Surrogate-model predictions for known or invented materials:

Crystal	Functional	Remark	Result
amorphous Si11Sb10Se79	ML-HSE06	a learned potential made the glass	predicted energy gap excluding band tails 2.06 eV
melt-quenched amorphous Si–Sr–Al–O–N (22 at.% Si, 13.5 at.% Sr, 6.8 at.% Al, 38.1 at.% O and 19.6 at.% N)	ML-r²SCAN	a learned potential made the glass	predicted bandgap with tail states 3.20 eV
melt-quenched amorphous GeAsSe (atomic ratio Ge:As:Se = 11:23:66)	ML-HSE06	a learned potential made the glass	predicted energy gap excluding band tails 2.32 eV
melt-quenched amorphous Y–Si–Ta–O–N (15.8 at.% Y, 11 at.% Si, 9.9 at.% Ta, 48.7 at.% O and 14.6 at.% N)	ML-HSE06	a learned potential made the glass	predicted bandgap with tail states 3.99 eV
amorphous Mg56Al37Ti7 oxide	ML-HSE06	a learned potential made the glass	predicted bandgap with tail states 4.65 eV
melt-quenched amorphous Al15.4Si11.7La10.5O62.3	ML-r²SCAN	a learned potential made the glass	predicted bandgap with tail states 4.35 eV
amorphous Ge89La7Al4 oxynitride with 38% N	ML-HSE06	a learned potential made the glass	predicted bandgap with tail states 3.52 eV
melt-quenched amorphous 53SiO₂–34SrO–13TiO₂ (mol%)	ML-r²SCAN	a learned potential made the glass	predicted bandgap with tail states 3.39 eV
melt-quenched amorphous Mg20Te16.4Ti3.6O60	ML-HSE06	a learned potential made the glass	predicted bandgap with tail states 3.89 eV
amorphous Sb69Al18Y13 oxynitride with 6% N	ML-HSE06	a learned potential made the glass	predicted bandgap with tail states 3.38 eV
amorphous As56Al29Y15 oxynitride with 25% N	ML-HSE06	a learned potential made the glass	predicted bandgap with tail states 3.80 eV
melt-quenched amorphous Si–Sr–O–N (30 at.% Si, 10.5 at.% Sr, 37.5 at.% O and 22 at.% N)	ML-HSE06	a learned potential made the glass	predicted bandgap with tail states 4.24 eV
melt-quenched amorphous Ta19.7Y10.8Ti1.3O68.2	ML-r²SCAN	a learned potential made the glass	predicted bandgap with tail states 3.69 eV
melt-quenched amorphous GeSbTeS (atomic ratio Ge:Sb:Te:S = 6:11:12:71)	ML-r2SCAN+D3	a learned potential made the glass	predicted energy gap excluding band tails 1.50 eV
melt-quenched amorphous Si–Sr–O–N (33.3 at.% Si, 2.5 at.% Sr, 54.6 at.% O and 9.6 at.% N)	ML-r²SCAN	a learned potential made the glass	predicted bandgap with tail states 3.77 eV
melt-quenched amorphous Si27.3Y7.3O65.5	ML-r²SCAN	a learned potential made the glass	predicted bandgap with tail states 4.81 eV
amorphous Sb11Ge9Te52Se28	ML-HSE06	a learned potential made the glass	predicted energy gap excluding band tails 1.41 eV
melt-quenched amorphous Si12.9Al9.8Mg8.6La7.8O60.9	ML-HSE06	a learned potential made the glass	predicted bandgap with tail states 5.51 eV
melt-quenched amorphous Al15.6Si10.9La6.2Ta3.6O63.6	ML-r²SCAN	a learned potential made the glass	predicted bandgap with tail states 4.18 eV
melt-quenched amorphous Si–Ta–Ti–O–N (13.9 at.% Si, 13.3 at.% Ta, 4.4 at.% Ti, 64.9 at.% O and 3.4 at.% N)	ML-r²SCAN	a learned potential made the glass	predicted bandgap with tail states 3.05 eV
amorphous Si46La33Eu21 oxide	ML-HSE06	a learned potential made the glass	predicted bandgap with tail states 5.31 eV
melt-quenched amorphous Al19.1Si9.9Ta6.4O64.5	ML-r²SCAN	a learned potential made the glass	predicted bandgap with tail states 3.90 eV
melt-quenched amorphous Si–Al–Ti–O–N (20.6 at.% Si, 18.2 at.% Al, 1.6 at.% Ti, 35.8 at.% O and 23.9 at.% N)	ML-HSE06	a learned potential made the glass	predicted bandgap with tail states 3.46 eV
amorphous Si81Mg14Y5 oxynitride with 22% N	ML-HSE06	a learned potential made the glass	predicted bandgap with tail states 4.71 eV